Surrogate-model predictions

According to surrogate DFT-HSE06, the (W_Hf + Fe_i) complex in HfO2 (hafnium oxide) [Pca21] (remark: shallow levels aren't counted) has a transition level above valence band (-3/-4) of 5.36 eV.
At the ML-estimated DFT-HSE06 level, Sn on Al's site next to interstitial Cu in alpha-Al2O3 [R-3c] (remark: shallow levels aren't counted) shows a transition level above valence band (+3/+2) of 2.14 eV.
According to ML-estimated DFT-HSE06, S on Si's site next to interstitial O in 4H-SiC [P63mc] has a binding energy (positive if they attract) (Fermi level at mid-gap) of 1.32 eV.